Surrogate-model predictions

Compound	Symmetry	Case	Method	Remark	Result
monoclinic ZrO2	P21/c	Mg on Zr's site next to interstitial Be	estimated HSE	-	E_bind for Mg_Zr^0 + Be_i^2+ -> (Mg_Zr-Be_i)^2+ (> 0 is attractive) 0.58 eV
diamond cubic Si	Fd-3m	interstitial Li next to interstitial Si	ML-predicted HSE	-	E_bind for neutral defects (> 0 is attractive) 1.2 eV
HfZrO4	Pc, No. 7	S_O-Al_Hf associate, alloy with ordered site occupancy	ML-HSE	shallow levels aren't counted	(3+/1+) charge transition level above the VBM 2.13 eV
3C-SiC	F-43m, No. 216	K_i-Pt_C associate	surrogate HSE	shallow levels aren't counted	(0/1-) charge transition level above the VBM 1.73 eV
Y2O3	Ia-3	Hf migration by the interstitial mechanism, bixbyite, charge +2	estimated r²SCAN	-	migration barrier 2.11 eV
BAs	F-43m	Re migration by the vacancy mechanism, zinc-blende, on B's site, paired with a vacancy of B, charge +2	ML-predicted HSE	-	migration barrier 3.95 eV
rhombohedral LaAlO3	R-3c	Cl on O's site next to interstitial Li	estimated HSE	-	E_bind for n-type limit, EF = Ec (> 0 is attractive) 0.04 eV
low quartz (SiO2)	-	Be_i-Al_Si associate	surrogate HSE	shallow levels aren't counted	(1+/1-) charge transition level above the VBM 6.19 eV
α-Al2O3	R-3c	Be on Al's site next to C on O's site	ML-predicted HSE	shallow levels aren't counted	(1+/1-) charge transition level above the VBM 3.7 eV
zinc-blende AlAs	F-43m, No. 216	arsenic-vacancy-assisted migration of arsenic-site oxygen, 2- charge state	ML-estimated r²SCAN	-	migration barrier 3.07 eV
wurtzite ZnO	P6_3mc, No. 186	Vac_O-Ag_Zn associate	surrogate HSE	-	E_bind for neutral defects (> 0 is attractive) 1.59 eV
wurtzite GaN	P63mc	O on N's site next to W on Ga's site	surrogate HSE	-	E_bind for O_N^1+ + W_Ga^2+ -> (O_N-W_Ga)^3+ (> 0 is attractive) -1.25 eV
wurtzite AlN	P6_3mc, No. 186	Li_i-Co_i associate	ML-estimated HSE	-	E_bind for Co_i^1+ + Li_i^1+ -> (Co_i-Li_i)^2+ (> 0 is attractive) -0.36 eV
monoclinic HfO2	P21/c	W on Hf's site next to interstitial Mn	ML-estimated HSE	shallow levels aren't counted	(3+/2+) charge transition level above the VBM 2.5 eV
hexagonal La2O3	P-3m1, No. 164	Co_i-Nb_La associate	surrogate HSE	-	E_bind for neutral defects (> 0 is attractive) 0.7 eV
zinc-blende GaAs	-	I_As-Cu_Ga associate	ML-estimated HSE	-	E_bind for Cu_Ga^2- + I_As^2+ -> (Cu_Ga-I_As)^0 (> 0 is attractive) 1.62 eV
ZnTe	F-43m	Ca on Zn's site next to F on Te's site	ML-predicted HSE	-	E_bind for p-type limit, EF = Ev (> 0 is attractive) 0.75 eV
3C-GaP	-	Cl_i-Ge_Ga associate	ML-predicted HSE	shallow levels aren't counted	(2+/1+) charge transition level above the VBM 0.68 eV
rock-salt MgO	Fm-3m, No. 225	niobium hopping between interstitial positions, 5+ charge state	surrogate r²SCAN	-	migration barrier 3.49 eV
bixbyite In2O3	Ia-3	N on O's site next to Te on O's site	ML-HSE	-	E_bind for neutral defects (> 0 is attractive) 0.47 eV
molybdenite (MoS2)	P6_3/mmc, No. 194	Nb_Mo-Li_Mo associate	ML-HSE	-	E_bind for Li_Mo^0 + Nb_Mo^1- + h⁺ -> (Li_Mo-Nb_Mo)^0 (> 0 is attractive) 0.4 eV
zinc-blende SiGe	F-43m, No. 216	P_Si-Co_Si associate, alloy with ordered site occupancy	ML-predicted HSE	-	E_bind for Co_Si^1- + P_Si^1+ -> (Co_Si-P_Si)^0 (> 0 is attractive) 0.39 eV
Ni	Fm-3m	Pt migration by the vacancy mechanism, fcc, on Ni's site, paired with a vacancy of Ni	ML-estimated r²SCAN	-	migration barrier 1.42 eV
HfSiO4	I41/amd	B on Hf's site next to C on O's site	ML-estimated HSE	-	E_bind for neutral defects (> 0 is attractive) 4.62 eV